crystal & theory & interface energy E_int [J/m2] \\
\hline
Hf4CuSi4 contact to GaAs(110) & ML-r²SCAN & 0.78 \\
Yb3Si5 contact to CdS(0001) & ML-r²SCAN & -0.96 \\
La2Ni3 contact to CdSe(0001) & ML-r²SCAN & -2.10 \\
Ir2Si on β-Ga2O3(001) & ML-r²SCAN & 1.23 \\